{"formula": "CaCu4Ni2", "sg": "Fmmm", "xc": "ML-r2SCAN", "plasmonic figure of merit −ε′/ε″ at 633 nm": 0.41}
{"formula": "Cu₅Sb", "sg": "Pc", "xc": "ML-r2SCAN", "plasmonic figure of merit −ε′/ε″ at 633 nm": 0.63}
{"formula": "SrAg5In7", "sg": "Imm2", "xc": "ML-r2SCAN", "plasmonic figure of merit −ε′/ε″ at 633 nm": 0.92}
{"formula": "CaMgAg2", "sg": "P4/mmm", "xc": "ML-r2SCAN", "plasmonic figure of merit −ε′/ε″ at 633 nm": 1.62}
{"formula": "Y₂Ir₄InAl₃", "sg": "P4̄m2", "xc": "ML-r2SCAN", "plasmonic figure of merit −ε′/ε″ at 633 nm": 0.07}
{"formula": "Ni₈Ru", "sg": "I4/mmm", "xc": "ML-r2SCAN", "plasmonic figure of merit −ε′/ε″ at 633 nm": 0.50}
{"formula": "BaFe₃₉Ni₁₈Ag₄", "sg": "I4/mcm", "xc": "ML-r2SCAN", "plasmonic figure of merit −ε′/ε″ at 633 nm": 0.19}
{"formula": "Ca₄TiGe₇PtAu₂₁", "sg": "I4̄2d", "xc": "ML-r2SCAN", "plasmonic figure of merit −ε′/ε″ at 633 nm": 0.27}
{"formula": "Cu₁₀Bi₄Te₅Se₂O₂", "sg": "Pmm2", "xc": "ML-r2SCAN", "plasmonic figure of merit −ε′/ε″ at 633 nm": 0.01}
{"formula": "Mg₃CrSn₂", "sg": "P4/mmm", "xc": "ML-r2SCAN", "plasmonic figure of merit −ε′/ε″ at 633 nm": 0.47}
{"formula": "CaLaZnGaPt", "sg": "Amm2", "xc": "ML-r2SCAN", "plasmonic figure of merit −ε′/ε″ at 633 nm": 0.24}
{"formula": "Zn6Sn12Al", "sg": "R-3", "xc": "ML-r2SCAN", "plasmonic figure of merit −ε′/ε″ at 633 nm": 1.04}
{"formula": "Ba2Ag3Au5", "sg": "P-4m2", "xc": "ML-r2SCAN", "plasmonic figure of merit −ε′/ε″ at 633 nm": 0.44}
{"formula": "ScCd₃Ga₂Pd₁₅", "sg": "Pna2₁", "xc": "ML-r2SCAN", "plasmonic figure of merit −ε′/ε″ at 633 nm": 0.26}
{"formula": "SbPtAuAl2", "sg": "P4/nmm", "xc": "ML-r2SCAN", "plasmonic figure of merit −ε′/ε″ at 633 nm": 0.38}
{"formula": "Zr₃As₂Se₂", "sg": "R3̄m", "xc": "ML-r2SCAN", "plasmonic figure of merit −ε′/ε″ at 633 nm": 0.00}
{"formula": "Y₆Al₂N", "sg": "Fm3̄m", "xc": "ML-r2SCAN", "plasmonic figure of merit −ε′/ε″ at 633 nm": 0.24}
{"formula": "Cr5B2Si", "sg": "I4/mcm", "xc": "ML-r2SCAN", "plasmonic figure of merit −ε′/ε″ at 633 nm": 0.03}
{"formula": "CoNi₂Pd₃", "sg": "Fm3̄m", "xc": "ML-r2SCAN", "plasmonic figure of merit −ε′/ε″ at 633 nm": 0.71}
{"formula": "Sr₅LaCu₆", "sg": "Cmmm", "xc": "ML-r2SCAN", "plasmonic figure of merit −ε′/ε″ at 633 nm": 0.05}
{"formula": "Y5NiPb3", "sg": "P63/mcm", "xc": "ML-r2SCAN", "plasmonic figure of merit −ε′/ε″ at 633 nm": 0.00}
{"formula": "Y₃IrSi₂", "sg": "Pnma", "xc": "ML-r2SCAN", "plasmonic figure of merit −ε′/ε″ at 633 nm": 0.00}
{"formula": "Ca2AlGeSb3Pt3", "sg": "P-4m2", "xc": "ML-r2SCAN", "plasmonic figure of merit −ε′/ε″ at 633 nm": 0.03}
{"formula": "Sc2Ni3Cr4", "sg": "Fmmm", "xc": "ML-r2SCAN", "plasmonic figure of merit −ε′/ε″ at 633 nm": 0.07}